These calculated values have been blurred a little, so none is exact.

Entry for the Ir(Pt) alloy at 450 K: approximate r2SCAN meta-GGA solute segregation energy at the strongest trapping site = about -0.5 eV.
Evaluating the trap level E_t − E_v (3-/-) for the Si_Sc–V_O center in cubic Sc2O3 (Ia-3, No. 206) with approximate r2SCAN meta-GGA gives about 4.6 eV.
According to approximate HSE06 hybrid DFT, the association energy (> 0 is attractive) for neutral pair from neutral constituents for the Bi_Ge–F_i center in Ge equals about 1.40 eV.
Turning to the PdCu3(110)/PbSe(110) interface (remark: this method failed a lab check: a barrier's change between two metals on one substrate), the approximate r²SCAN+rVV10 with HSE06 band edges electron Schottky barrier amounts to about -0.43 eV.
Note that the approximate r²SCAN+rVV10 with HSE06 band edges valence band offset ΔE_v (positive if lower in ZrSeS) for 1L-ZrSeS/1L-MoxW1−xS2 (x = 0.75) (remark: this method failed a lab check: barrier for holes) is 0.26 eV.
This section concerns As interstitial migration in ordered ferroelectric Hf0.5Zr0.5O2 (net charge +5), whose energy barrier for migration along [1 0 0] in approximate r2SCAN meta-GGA is about 2.26 eV.
Within the approximate r2SCAN meta-GGA approximation, the energy at the Ge site in the second atomic layer of Si0.5Ge0.5 relative to the main interface site for Al in place of Ge or Si at the interface of Si0.5Ge0.5 on Si(001) (1.69×10¹⁴ per cm²) (remark: the alloy is an ordered stand-in) takes the value 0.05 eV.
Approximate HSE06 hybrid DFT | N in place of As at the interface of In0.25Ga0.75As on GaAs(001) (1.56×10¹⁴ per cm²) | band offset shift (In0.25Ga0.75As − GaAs) | about 0.02 eV
In the approximate r2SCAN meta-GGA description of C_As or C_P at the In0.5Ga0.5As/InP(001) interface (0.72×10¹⁴ per cm²), the interfacial segregation energy relative to bulk InP is -0.29 eV.
The predicted energy barrier for migration along [0 0 1] for Pd interstitial migration in zircon-type HfSiO4 (doubly positive), using approximate r2SCAN meta-GGA, is about 0.92 eV.
For the interface between crystalline Hf3Pd and a-ZrO2 (remark: a learned potential made the glass), the unrelaxed work of adhesion expected from approximate r2SCAN meta-GGA is 4.79 J/m2.
In the case of ML PdSe2 on a CoSi2(111) electrode (remark: the sheet didn't stay whole), the rigid work of separation from approximate r²SCAN+rVV10 is 2.09 J/m2.
The approximate HSE06+SOC (Ansatz) prediction for the electron SBH shift of wide sample 3 of the a-Ti0.50(Si,Ge)0.50/Si0.5Ge0.5 interface with the Ge atom at film site 17 replaced by Sb (coordination shell of 5 Ti, 1 Ge and 3 Si) is -0.06 eV.
Density functional theory with approximate r2SCAN meta-GGA puts the diffusion activation energy Q for migration of the Re_Mo–V_Mo pair in Mo at about 4.65 eV.
What does approximate HSE06 hybrid DFT give for the 3D migration energy barrier E_m of vanadium interstitial migration in bixbyite Y2O3 (doubly positive, unpaired electrons: 3)? about 2.57 eV.
